Estimated by a model fitted to DFT

Within estimated r2SCAN+rVV10, A15 trichromium silicide (100) grown on B2 NdZn (111) is found to have a work of separation of 3.14 J/m². Within estimated r2SCAN+rVV10, Fd-3m YRh2(100) on P42/nmc HfO2(001) (remark: this method failed a lab check: work of separation) is found to have a work of separation of 2.18 J/m². hexagonal Mo2GaC (0001) grown on tetragonal dizirconium silicide (101) was studied in estimated r2SCAN+rVV10, where its work of separation equals 4.34 J/m². tetragonal V3B2 (100) grown on cubic perovskite potassium tantalate (110) was studied in estimated r2SCAN+rVV10 (remark: this method failed a lab check: work of separation), where its work of separation equals 2.6 J/m². Within estimated r2SCAN+rVV10, orthorhombic hafnium monosilicide (210) grown on tetragonal dihafnium silicide (101) is found to have a work of separation of 2.97 J/m². Within estimated r2SCAN+rVV10, monoclinic Ni3Sn4 (20-1) grown on hexagonal lead iodide (0001) (remark: this method failed a lab check: work of separation) is found to have a work of separation of 0.33 J/m². cubic V3Sn (100) grown on face-centered cubic platinum (110) was studied in estimated r2SCAN+rVV10, where its work of separation equals 5.38 J/m². cubic xenon (110) grown on orthorhombic perovskite sodium magnesium fluoride (001) was studied in estimated r2SCAN+rVV10, where its work of separation equals 0.15 J/m². Within estimated r2SCAN+rVV10, antifluorite diiridium phosphide (110) grown on C11b TaNi2 (001) is found to have a work of separation of 4.31 J/m². tetragonal BaZrN2 (001) grown on cubic cobalt(II,III) oxide (100) was studied in estimated r2SCAN+rVV10, where its work of separation equals 2.87 J/m². Within estimated r2SCAN+rVV10, fcc copper (110) grown on rhombohedral NaScO2 (0001) (remark: this method failed a lab check: work of separation) is found to have a work of separation of 0.59 J/m². cubic indium phosphide (110) grown on tetragonal cadmium tin phosphide (101) was studied in estimated r2SCAN+rVV10, where its work of separation equals 1.06 J/m².